Formula  Symmetry  Theory  Result
Pu4FeMg2ZnO16(111) slab  P2/c  ML-r²SCAN  adsorption energy of S by r2SCAN 0.3 eV
Cs8Pu2Nb4GeSe16  P-1  ML-r²SCAN+rVV10  hole mass 12 m_e